Estimates for ideal, clean interfaces

{"formula": "anti-ThCr2Si2-type Gd₂BiO₂(101)/hexagonal Ti(101̄1)", "xc": "ML-predicted r²SCAN+rVV10", "work of interfacial separation [J/m²]": 2.81}
{"formula": "P63/mmc MnBi(10-10) on Fm-3m Ag(110)", "xc": "ML-predicted r²SCAN+rVV10", "work of interfacial separation [J/m²]": 1.42}
{"formula": "Pnnm OsAs2(010) on P-3m1 Rb2PtC2(11-20)", "xc": "ML-predicted r²SCAN+rVV10", "work of interfacial separation [J/m²]": 0.88}
{"formula": "orthorhombic TlAgTe(100)/cubic Rb₂O(111)", "xc": "ML-predicted r²SCAN+rVV10", "work of interfacial separation [J/m²]": 0.76}
{"formula": "hexagonal Cr₂AlC(0001)/L21 Co₂FeAl(110)", "xc": "ML-predicted r²SCAN+rVV10", "work of interfacial separation [J/m²]": 5.26}
{"formula": "orthorhombic Pd₃S(111)/P-AuBr(001)", "xc": "ML-predicted r²SCAN+rVV10", "remark": "this method failed a lab check: work of separation", "work of interfacial separation [J/m²]": 0.65}
{"formula": "cubic InSb(100)/tetragonal Ca₄Sb₂O(001)", "xc": "ML-predicted r²SCAN+rVV10", "work of interfacial separation [J/m²]": 0.7}
{"formula": "Pt(111) deposited on TaC(001)", "xc": "ML-predicted r²SCAN+rVV10", "remark": "this method has passed no lab check, and failed one on pairs that react", "work of separation (WoS) [J/m²]": 3.41}
{"formula": "cubic CoSi₂(111)/trigonal Sm₂O₂S(0001)", "xc": "ML-predicted r²SCAN+rVV10", "remark": "this method failed a lab check: work of separation", "work of interfacial separation [J/m²]": 2.06}
{"formula": "P4/mmm NbRu(111) on Fm-3m VH2(111)", "xc": "ML-predicted r²SCAN+rVV10", "work of interfacial separation [J/m²]": 3.43}
{"formula": "Pd(111) deposited on YTaO₄(010)", "xc": "ML-predicted r²SCAN+rVV10", "remark": "this method failed a lab check: a work of adhesion's change between two substrates", "work of separation (WoS) [J/m²]": 0.82}
{"formula": "I41/amd YSi2(001) on Fm-3m Pt(100)", "xc": "ML-predicted r²SCAN+rVV10", "work of interfacial separation [J/m²]": 5.81}